Machine-learning estimates for possibly hypothetical materials (not calculations)

| Compound | Space group | Case | Theory | Energy to exchange two nearby atoms [eV] |
|---|---|---|---|---|
| Ni2TiZn | Fm-3m | Zn and Ni on each other's sites, charge: 0 | ML-DFT (r2SCAN) | 0.73 |
| Ba2Mg3Sb3 | P-6m2 | Sb and Mg on each other's sites, charge: 0 | ML-DFT (r2SCAN) | 2.95 |
| Cu₂Ga₂O₅ | Pna2₁, orthorhombic | Cu–Ga antisite pair, charge: 0 | ML-DFT (r2SCAN) | 0.87 |
| CdCoDy | Cmcm, orthorhombic | Co–Cd antisite pair, charge: 0 | ML-DFT (r2SCAN) | 0.77 |
| As₈Ni₃Rh | P2/m, monoclinic | As–Rh antisite pair, charge: 0 | ML-DFT (r2SCAN) | 2.66 |
| P₂SSe₂ | R-3m, rhombohedral | P–Se antisite pair, charge: 0 | ML-r2SCAN+rVV10 | 1.00 |
| Ca2Pd3Sb2 | C2/m | Sb and Ca on each other's sites, charge: 0 | ML-DFT (r2SCAN) | 2.02 |
| AlIn₇O₁₂ | R-3, rhombohedral | Al–In antisite pair, charge: 0 | ML-DFT (r2SCAN) | 0.67 |
| Ta3Fe2NiN6 | Pmmn | Ta and Ni on each other's sites, charge: 0 | ML-DFT (r2SCAN) | 1.63 |
| CuNiS₄Zn₂ | I-42m, tetragonal | S–Zn antisite pair, charge: 0 | ML-DFT (r2SCAN) | 3.31 |
| Ge₃Si | P-4m2, tetragonal | Ge–Si antisite pair, charge: 0 | ML-DFT (r2SCAN) | -0.06 |
| LaMgNiSn₂ | P4/nmm, tetragonal | La–Sn antisite pair, charge: 0 | ML-DFT (r2SCAN) | 2.72 |
| CaGaTi | Pnma, orthorhombic | Ti–Ga antisite pair, charge: 0 | ML-DFT (r2SCAN) | 1.62 |
| Co₃InS₂Y₆ | Pc, monoclinic | Co–S antisite pair, charge: 0 | ML-DFT (r2SCAN) | 1.59 |
| Sr3Mg7GePd3Rh2 | Imma | Mg and Pd on each other's sites, charge: 0 | ML-DFT (r2SCAN) | 0.89 |
| Mg₂Si₃ | P6₃/mmc, hexagonal | Mg–Si antisite pair, charge: 0 | ML-DFT (r2SCAN) | 1.31 |